ML-r2SCAN+rVV10 predicts that a (211) slab of Ru$_{2}$NbGa (Fm$\bar{3}$m, cubic) has a surface energy of 3.3 J m-2.
ML-r2SCAN+rVV10 predicts that a (001) slab of Sr$_{4}$As$_{2}$O (I4mm, tetragonal) has a surface energy of 0.7 J m-2.
ML-DFT (r2SCAN) gives a (112) slab of HfAu (P4/mmm, tetragonal) a surface energy of 1.7 J m-2.
ML-DFT (r2SCAN) gives a (110) slab of Ag$_{2}$Te$_{3}$Pd$_{3}$I$_{5}$Cl$_{3}$ (P$\bar{1}$, triclinic) a surface energy of 0.1 J m-2.
ML-DFT (r2SCAN) gives the (100) surface of Cd4TiNb3S12 (Im-3m) a surface energy of 0.4 J m-2.
ML-DFT (r2SCAN) gives a (0001) slab of Hf$_{2}$TeS (P$\bar{6}$m2, hexagonal) a surface energy of 1.3 J m-2.
ML-DFT (r2SCAN) predicts that the (0001) surface of Hf2VGe (P63/mmc) has a surface energy of 2.0 J m-2.
ML-DFT (r2SCAN) gives a (001) slab of SrPdCl$_{4}$ (I4/mcm, tetragonal) a surface energy of 0.3 J m-2.
ML-DFT (r2SCAN) gives a (221) slab of Mn$_{3}$Os$_{2}$C (P4$_{1}$32, cubic) a surface energy of 2.4 J m-2.
ML-DFT (r2SCAN) gives a (010) slab of CaTi$_{2}$N$_{3}$ (Immm, orthorhombic) a surface energy of 1.3 J m-2.
ML-r2SCAN+rVV10 gives a (12$\bar{3}$2) slab of Tl$_{8}$ZrO$_{6}$ (R$\bar{3}$, rhombohedral) a surface energy of 0.3 J m-2.
ML-DFT (r2SCAN) gives the (2-1-13) surface of Mg2Ni5P4Ir4Pd4 (R3) a surface energy of 1.7 J m-2.
ML-DFT (r2SCAN) gives a (10$\bar{1}$4) slab of MgSi(BO$_{3}$)$_{2}$ (R$\bar{3}$, rhombohedral) a surface energy of 0.9 J m-2.
ML-r2SCAN+rVV10 predicts that a (0001) slab of vanadium diselenide (VSe$_{2}$) (P$\bar{3}$m1, trigonal) has a surface energy of 0.2 J m-2.
ML-DFT (r2SCAN) gives the (109) surface of Nb2Ta3Mo4 (I4/mmm) a surface energy of 2.8 J m-2.
ML-DFT (r2SCAN) predicts that a (103) slab of SrOs$_{2}$Si$_{2}$ (I4/mmm, tetragonal) has a surface energy of 1.5 J m-2.
ML-DFT (r2SCAN) gives a (100) slab of Ag$_{2}$CdGeS$_{4}$ (Pna2$_{1}$, orthorhombic) a surface energy of 0.3 J m-2.
ML-DFT (r2SCAN) gives a (001) slab of MgW (C2/m, monoclinic) a surface energy of 0.7 J m-2.
ML-DFT (r2SCAN) predicts that a (001) slab of CsLa$_{4}$Be$_{26}$Si$_{4}$Ge$_{5}$ (P4/nmm, tetragonal) has a surface energy of 0.2 J m-2.
ML-DFT (r2SCAN) gives a (101) slab of Cu$_{2}$PbTe$_{3}$ (Cc, monoclinic) a surface energy of 0.3 J m-2.
ML-DFT (r2SCAN) gives a (107) slab of Sc$_{5}$STe$_{4}$ (I4/mmm, tetragonal) a surface energy of 0.4 J m-2.
ML-DFT (r2SCAN) gives a (0001) slab of Al$_{10}$O$_{9}$N$_{4}$ (P$\bar{6}$2m, hexagonal) a surface energy of 1.7 J m-2.
ML-DFT (r2SCAN) predicts that a (100) slab of Ti$_{6}$Pb$_{2}$O (I4/mmm, tetragonal) has a surface energy of 1.4 J m-2.
ML-DFT (PBEsol) gives a (010) slab of In$_{3}$Si$_{2}$S (Immm, orthorhombic) a surface energy of 0.5 J m-2.